Ca2PdPtGe4 (Amm2) / ML-r2SCAN / shear modulus G 29.3 GPa
(201) HfAgAu2 surface (Pmmn) / ML-r2SCAN / work function Φ 4.46 eV
amorphous Ge34P15Te38Se13 / ML-r2SCAN+rVV10 (remark: a learned potential made the glass) / mass density ρm 4.92 g/cm³
As25Sb4Se33S38 glass / ML-HSE06 (remark: a learned potential made the glass) / estimated gap without tail states 2.31 eV
iron (P63/mmc), dilute Ti solute / ML-r2SCAN / ΔH_sol (elemental solute reference) -0.54 eV
GaGeO4(CO2) (Pmmn), (101) surface, from the bulk band edges / ML-HSE06 / ionisation energy 8.92 eV
Pt2FAl5 (I4/mmm) / ML-r2SCAN / bulk modulus 134 GPa
TiS2I2 (C2/m) / ML-r2SCAN and r2SCAN+rVV10 / εs 9.0
titanium (P63/mmc), dilute Sr solute / ML-r2SCAN / ΔH_sol (elemental solute reference) 3.34 eV
Si0.4Ba0.32Hf0.28O0.672N0.672 glass / ML-r2SCAN (remark: a learned potential made the glass) / static relative permittivity 13.8
Al/GaP(001) / ML-r2SCAN / specific interfacial energy 0.54 J/m²
non-crystalline Co60Fe16Si13B11 / ML-r2SCAN (remark: a learned potential made the glass; the modulus is about 15% above a fully relaxed glass's) / Young's modulus 171 GPa
Sc3GeS2 (Immm), neutral S vacancy defect, S-rich chemical potentials / ML-r2SCAN / energy of formation 4.72 eV
Na2TiF5 (P21/c) / ML-r2SCAN / hole effective mass 41 m₀
magnesium manganite (Imma) / ML-r2SCAN+U and HSE06 / εs 10.7
Sr3CaLa3Zr4Pd14 (I4/mmm) / ML-r2SCAN / shear modulus G 28.1 GPa
trigonal AlPO4(0001)/monoclinic Ga2O3(100) junction / ML-r2SCAN+rVV10 (remark: this method failed a lab check) / work of separation 1.23 J/m²
La3MoS6 (P2/m) / ML-r2SCAN+rVV10 / CBM effective mass 0.95 m₀
Sc5Mn10Ga12Bi3Pd30 (P2/m), neutral Ga vacancy defect, Ga-rich chemical potentials / ML-r2SCAN / energy of formation 1.60 eV
YWB4 (Pbam), (211) surface, from the bulk band edges / ML-r2SCAN / ionisation energy 4.29 eV
MgPdPt2O6 (Cmmm), Gd incorporated on the Pd sublattice / ML-HSE06 (remark: further charges may be stable; 4f levels left out) / E(1+/0) - E_VBM 1.78 eV
Sm2FeSi2 (C2/m) / ML-HSE06 (remark: 4f levels left out) / estimated energy gap 0.00 eV
Cu2Te2Se (P-1), (01-3) surface / ML-r2SCAN / work function Φ 4.97 eV
Ba3Sr3CaO7 (P-4) / ML-HSE06 (remark: without LO-TO splitting) / highest phonon wavenumber at q = 0 (without LO–TO splitting) 443 1/cm